Q: What does ML-HSE give for amorphous Ga8Se32Si60 (remark: a learned potential made the glass)?
A: The predicted E_gap (excl. tail states) is 2.1 eV.

Task: estimate the ML-DD-RSH-CAM result for Li on Cd's site in CdGeP2 (space group I-42d) (remark: further charges may be stable).
Answer: (0/-) acceptor level above the valence band 0.0 eV

Task: estimate the ML-HSE result for NaMo6Br13 (space group P-1).
Answer: high-frequency dielectric constant 4.5

Task: estimate the ML-r²SCAN result for RuRh3(101) (space group P4/mmm).
Answer: energy of oxygen adsorption with the regularized-restored SCAN (r²SCAN) functional -0.1 eV

Q: What does ML-r2SCAN+U give for S2O5 (space group C2/c)?
A: The predicted Eg is 3.7 eV.

Task: estimate the ML-r²SCAN result for Ag3CrF8 (space group C2).
Answer: free-carrier plasma frequency 0.5 eV

Q: What does ML-r2SCAN+rVV10 with HSE06 band edges give for Pb(111) in contact with CdF2(110) (fluorite structure)?
A: The electron barrier height is 0.5 eV.

Q: What does ML-r2SCAN with HSE06 band edges give for Ir2Si on AlGaN2(000-1) (remark: this method failed a lab check)?
A: The electron barrier height is 1.5 eV.

Task: estimate the ML-r2SCAN+rVV10 with HSE06 band edges result for R-3c NdAlO3(10-14) on P21/c Ca3WO6(010) (remark: 4f levels left out).
Answer: valence band offset of NdAlO3 with respect to Ca3WO6 0.4 eV

Q: What does ML-r2SCAN+rVV10 give for Ir(001) in contact with MoSi-terminated Mo5Si3(110) (W5Si3 structure) (remark: this method failed a lab check)?
A: The work of separation W_sep is 5.7 J m⁻².

Q: What does ML-HSE06 with spin–orbit coupling give for the GaAs1−xSbx (x = 0.875)/AlAs1−xSbx (x = 0.9375) heterojunction, strained to AlAs0.25Sb0.75 (001) (remark: this method failed a lab check)?
A: The conduction band offset of AlAs0.0625Sb0.9375 with respect to GaAs0.125Sb0.875 is 0.4 eV.

Task: estimate the ML-r²SCAN result for Li2Ca2ZnSn2Te6 (space group R3m).
Answer: ε_elec from r2SCAN 11

Q: What does ML-r²SCAN give for Mg2AlTaO6 (space group P1)?
A: The low-frequency dielectric constant is 16.

Q: What does ML-r2SCAN+rVV10 give for HfIn (space group P4/mmm)?
A: The predicted Eg is 0.0 eV.

Task: estimate the ML-r²SCAN result for the (331) surface of CaHfAgSn (space group F-43m).
Answer: vacuum work function 3.2 eV

Q: What does ML-r2SCAN+rVV10 with HSE06 band edges give for P63/mmc Be(0001) on Fdd2 PtF4(110) (remark: this method failed a lab check)?
A: The electron barrier height is 1.4 eV.

Task: estimate the ML-r2SCAN+D3 result for amorphous Ga17Ge19S42Se22 (remark: a learned potential made the glass).
Answer: predicted E_gap (excl. tail states) 2.0 eV

Task: estimate the ML-r²SCAN result for Ca2YWO6 (space group Pc).
Answer: hole eff. mass 9 m_e

Q: What does ML-r2SCAN+rVV10 give for C14F8N2O2 (space group P-1)?
A: The formation energy from the elements is -0.6 eV per atom.

Task: estimate the ML-r2SCAN+rVV10 result for FeSn2Ge3P3(10-17) (space group R3m).
Answer: surface energy γ 0.9 J m⁻²

Q: What does ML-r2SCAN+rVV10 give for Pb(111) in contact with Ta2O5(100) (B-type pentoxide structure) (remark: this method failed a lab check)?
A: The work of separation W_sep is 0.4 J m⁻².

Task: estimate the ML-HSE result for the (103) surface of CuInGeTe4 (space group I-4) (from the bulk band edges).
Answer: valence band maximum below the vacuum level 5.3 eV

Task: estimate the ML-r²SCAN result for SmAuPb (space group P63mc) (remark: 4f levels left out).
Answer: predicted Eg 0.0 eV

Q: What does ML-r²SCAN give for Si4GeP8Os (space group P-1)?
A: The hole eff. mass is 0.8 m_e.